InS2 (#58), for T = 300 K; ML-r²SCAN; lattice thermal conductivity at a crystallite size of 100 nm: 2.2 W/m-K
AgAl5Se8 (#14), for T = 300 K; ML-r²SCAN; lattice thermal conductivity at a crystallite size of 100 nm: 0.8 W/m-K
Li6TaVSe8 (#115), for T = 300 K; ML-r2SCAN+rVV10; lattice thermal conductivity at a crystallite size of 100 nm: 1.2 W/m-K
Gd3In5O12 (C2/m), at 300 K; ML-r2SCAN+rVV10; lattice thermal conductivity at a crystallite size of 100 nm: 3.4 W/m-K
NaLi2B3C3 (#9), for T = 300 K; ML-r²SCAN; lattice thermal conductivity at a crystallite size of 100 nm: 18 W/m-K
FeTiI6 (#2), for T = 300 K; ML-r2SCAN+U; lattice thermal conductivity at a crystallite size of 100 nm: 0.8 W/m-K
InAl2P3 (#9), for T = 300 K; ML-r²SCAN; lattice thermal conductivity at a crystallite size of 100 nm: 7 W/m-K
Fe5AlO8 (#166), for T = 300 K; ML-r2SCAN+U; lattice thermal conductivity at a crystallite size of 100 nm: 8 W/m-K
Ca2ZrO4 (#227), for T = 300 K; ML-r²SCAN; lattice thermal conductivity at a crystallite size of 100 nm: 8 W/m-K
NaLaTa2O7 (Cmc21), at 300 K; ML-r²SCAN; lattice thermal conductivity at a crystallite size of 100 nm: 2.2 W/m-K
Zn3WO6 (#146), for T = 300 K; ML-r2SCAN+U; lattice thermal conductivity at a crystallite size of 100 nm: 2.0 W/m-K
Mg4CdS5 (I-4m2), at 300 K; ML-r²SCAN; lattice thermal conductivity at a crystallite size of 100 nm: 7 W/m-K
CaCo3Fe2Sb2O12 (Pn-3), at 300 K; ML-r2SCAN+U; lattice thermal conductivity at a crystallite size of 100 nm: 3.5 W/m-K
Ba7C3SeN8 (#12), for T = 300 K; ML-r²SCAN; lattice thermal conductivity at a crystallite size of 100 nm: 0.8 W/m-K
Gd3Sb5O12 (#217), for T = 300 K; ML-r²SCAN; lattice thermal conductivity at a crystallite size of 100 nm: 1.1 W/m-K
Ba2V3O8 (#12), for T = 300 K; ML-r2SCAN+U; lattice thermal conductivity at a crystallite size of 100 nm: 2.3 W/m-K
Ca2Bi2Te5 (#164), for T = 300 K; ML-r2SCAN+rVV10; lattice thermal conductivity at a crystallite size of 100 nm: 1.5 W/m-K
GaTaMoO6 (#102), for T = 300 K; ML-r2SCAN+U; lattice thermal conductivity at a crystallite size of 100 nm: 4 W/m-K
HgSiN2 (I-42d), at 300 K; ML-r2SCAN+rVV10; lattice thermal conductivity at a crystallite size of 100 nm: 3.3 W/m-K
Y2NpCrO6 (P21/c), at 300 K; ML-r2SCAN+U; lattice thermal conductivity at a crystallite size of 100 nm: 3.4 W/m-K
Sb2OS2 (P-1), at 300 K; ML-r2SCAN+rVV10; lattice thermal conductivity at a crystallite size of 100 nm: 1.6 W/m-K
TiP2O7 (#4), for T = 300 K; ML-r2SCAN+U; lattice thermal conductivity at a crystallite size of 100 nm: 2.1 W/m-K
Ti4Mn2CoNiO12 (#62), for T = 300 K; ML-r2SCAN+U; lattice thermal conductivity at a crystallite size of 100 nm: 3.7 W/m-K
K4Li5(BO3)3 (C2/c), at 300 K; ML-r²SCAN; lattice thermal conductivity at a crystallite size of 100 nm: 1.0 W/m-K